# Properties predicted by machine learning for materials that may not exist (not simulated directly)

an ML model of a learned potential run on glassy Ga0.1Ge0.11Si0.1Sb0.37Se0.32 finished: density = 4.96 g/cm³
ML-r2SCAN meta-GGA run on La4Sm2O9 (C2/m, #12) finished: shear modulus = 50 GPa
ML-r2SCAN meta-GGA run on (001) Ti2MnNb2SiB6 surface (I-4m2, #119) finished: work function = 4.59 eV
ML-r2SCAN meta-GGA run on AcBe3GaN4 (I222, #23) finished: static dielectric constant = 19.0
ML-r²SCAN+rVV10 with HSE06 band edges run on monolayer α-In2Se3 (tetrahedral In down) on Sn(101) (remark: this method failed a lab check) finished: electron barrier = 0.32 eV
ML-HSE06 hybrid DFT run on Ni13In4Sb2Si2O28 (C2/m, #12) finished: predicted band gap = 3.08 eV
ML-BEEF-vdW, on RPBE's structures run on NaAlSn5As6Rh2 (Cmc21), (110) surface finished: adsorption energy of CO by BEEF-vdW = -0.92 eV
ML-DD-RSH-CAM with spin-orbit coupling run on Na2Ga5Ag3S10 (Fd-3m) finished: predicted band gap = 2.10 eV